Surrogate-model predictions

ML-predicted r²SCAN+rVV10 predicts that Fm-3m Au(110) on P6/mmm BaAg5(0001) has a work of separation of 2.35 J/m². ML-predicted r²SCAN+rVV10 gives Fd-3m LaRu2(111)/P6/mmm La10Si8O3(10-10) a work of separation of 2.31 J/m². ML-predicted r²SCAN+rVV10 gives Im-3m Nb(110)/Pa-3 RuSe2(100) (remark: this method failed a lab check: work of separation) a work of separation of 3.15 J/m². ML-predicted r²SCAN+rVV10 predicts that Im-3m Mo(110)/Pnma PbBi2S4(001) (remark: this method failed a lab check: work of separation) has a work of separation of 2.53 J/m².